1. Imma Ca3GeO(110) deposited on Fm-3m CaS(100), lattice match 2: ML-r2SCAN+rVV10 (remark: this method failed a lab check) interface separation energy 0.72 J/m^2
2. LaAl8In7GaAs21 [R3]: ML-hybrid DFT (HSE06) predicted bandgap energy 1.15 eV
3. HfCo/BeTe(001): ML-r2SCAN with HSE06 band edges (remark: this method failed a lab check) electron barrier height 1.68 eV
4. GaP/CdxMg1−xS (x = 0.625) heterojunction, (001) orientation, at the in-plane lattice constant of Ge: ML-HSE06 with spin–orbit coupling (remark: this method failed a lab check) valence band offset ΔE_v (positive if lower in Cd0.625Mg0.375S) 1.46 eV